Au2O3 (110) grown on cubic ZnS (111)A
functional: ML-r2SCAN+rVV10
remark: this method failed a lab check
interfacial work of separation: 2.3 J/m²

Ti5Te4 (110) grown on SnO2 (100), lattice match 3
functional: ML-r2SCAN+rVV10
remark: this method failed a lab check
interfacial work of separation: 1.5 J/m²

MgCN2 (01-12) grown on Ag2SO4 (001)
functional: ML-r2SCAN+rVV10
remark: this method failed a lab check
interfacial work of separation: 0.7 J/m²

CsAuCl3 (112) grown on BaAg5 (11-21)
functional: ML-r2SCAN+rVV10
remark: this method failed a lab check
interfacial work of separation: 1.4 J/m²

KAs (001) grown on MoP (0001)
functional: ML-r2SCAN+rVV10
remark: this method failed a lab check
interfacial work of separation: 1.3 J/m²

ThGe (100) grown on cubic TaN (100)
functional: ML-r2SCAN+rVV10
remark: this method failed a lab check
interfacial work of separation: 2.0 J/m²

Cmcm BaZnOS(010) on Fd-3m Si(100)
functional: ML-r2SCAN+rVV10
remark: this method failed a lab check
interfacial work of separation: 0.9 J/m²

NbRh3 (110) grown on InGaZnO4 (11-20)
functional: ML-r2SCAN+rVV10
remark: this method failed a lab check
interfacial work of separation: 2.5 J/m²